# Machine-learning estimates for possibly hypothetical materials (not first-principles results)

interface between HfPt$_3$ and CdS(0001) by ML-r²SCAN => γ$_{int}$ 1.13 J/m²
interface between LaTe and Si(100) by ML-r²SCAN => γ$_{int}$ 0.73 J/m²
interface between LaZn and CdSe(10-10) by ML-r²SCAN => γ$_{int}$ -2.17 J/m²
interface between Nb$_5$Si$_3$ and CdZnTe$_2$(110) by ML-r²SCAN => γ$_{int}$ 1.35 J/m²
TiGe2 on InAs(001) by ML-r²SCAN => γ$_{int}$ 0.90 J/m²
interface between V$_3$B$_2$ and SiGe(100) by ML-r²SCAN => γ$_{int}$ 1.44 J/m²
interface between Nb$_3$Ga and CdS(000-1) by ML-r²SCAN => γ$_{int}$ -0.26 J/m²
interface between LaCu$_2$ and Si(100), with interfacial Te by ML-r²SCAN => γ$_{int}$ -0.55 J/m²
ScRh on Cd2SeTe(001) by ML-r²SCAN => γ$_{int}$ 0.10 J/m²
interface between Sc$_5$Sn$_3$ and ZnSe(001) by ML-r²SCAN => γ$_{int}$ -0.96 J/m²
interface between ZrN and ZnSe(001) by ML-r²SCAN => γ$_{int}$ 0.77 J/m²
interface between Sc$_3$In and 4H-SiC(000-1) by ML-r²SCAN => γ$_{int}$ 0.37 J/m²
interface between HfN and Si(110), with interfacial H by ML-r²SCAN => γ$_{int}$ 1.25 J/m²
interface between Rh$_2$Sb and BAs(110) by ML-r²SCAN => γ$_{int}$ 0.88 J/m²
interface between LaPd$_5$ and AlSb(001) by ML-r²SCAN => γ$_{int}$ -0.69 J/m²
interface between Hf$_5$Ga$_3$ and InGaAs$_2$(001) by ML-r²SCAN => γ$_{int}$ -0.11 J/m²